Compound & Method & Electron barrier [eV] \\
\hline
Mo(110) on PbWO4(001) (scheelite structure) & ML-r2SCAN+rVV10 with HSE06 band edges & 1.35 \\
RuAl(110) on PbO(001) (litharge type) & ML-r2SCAN+rVV10 with HSE06 band edges & 0.66 \\
In(101) on SrF2(111) (fluorite type) & ML-r2SCAN+rVV10 with HSE06 band edges & 3.13 \\
W(110) on GeO2(110) (rutile structure) & ML-r2SCAN+rVV10 with HSE06 band edges & 0.77 \\
CoAl(110) on LaOCl(001) (matlockite type) & ML-r2SCAN+rVV10 with HSE06 band edges & 1.97 \\
CoAl(110) on KMgF3(110) (cubic perovskite type) & ML-r2SCAN+rVV10 with HSE06 band edges & 3.28 \\
Ru(0001) on MgF2(101) (rutile type) & ML-r2SCAN+rVV10 with HSE06 band edges & 3.40 \\
Pd(111) on KBr(110) (rock salt structure) & ML-r2SCAN+rVV10 with HSE06 band edges & 2.54 \\
Pb(111) on Hf-terminated SrHfO3(010) (orthorhombic perovskite type) & ML-r2SCAN+rVV10 with HSE06 band edges & 2.46 \\
Ga(010) on NaF(001) (rock salt type) & ML-r2SCAN+rVV10 with HSE06 band edges & 4.67 \\
Mo(110) on AlN(11−20) (wurtzite structure) & ML-r2SCAN+rVV10 with HSE06 band edges & 2.68 \\
Fe(110) on Sr-ended SrZrO3(101) (orthorhombic perovskite structure) & ML-r2SCAN+rVV10 with HSE06 band edges & 1.34 \\